All results below come from a machine-learned surrogate that estimates what the named method would give; none is a calculation or measurement. Some random noise has been added.

Property: work of separation (relaxed, with the impurity staying on whichever surface gives the lower energy); system: Nb(110) deposited over 4.2e14 H atoms per square centimetre on Al2O3(11-20) (corundum structure) (remark: this method failed a lab check: a work of adhesion's change between two substrates); estimated r2SCAN+rVV10 value: 2.1 J/m2.
In the case of interstitial Ag trapped by a monovacancy with one S substituted in its first shell in Ge, the interstitial detachment energy (cost of moving the added interstitial far from the cluster, all species neutral) from estimated HSE06 is 3.3 eV.
For the TiAl(101)/rhombohedral trifluoride-type AlF3(01-12) stack with 7.6e14 atoms/cm² of F between the layers (remark: this method failed a lab check: a work of adhesion's change between two substrates), the work of separation (relaxed separated slabs minus the joined interface, per unit area, with the impurity on its preferred side) expected from estimated r2SCAN+rVV10 is 0.7 J/m2.
With estimated r2SCAN, the best-site segregation energy for a single In atom replacing Si at the interface that Si(111) forms with ScPt3 (remark: an idealized interface) is about -1.4 eV.
The neutral-pair binding energy for Ta at a site normally held by N in the first coordination shell of Y at a site normally held by N in orthorhombic Si2N2O, according to estimated HSE06, is about 0.4 eV.
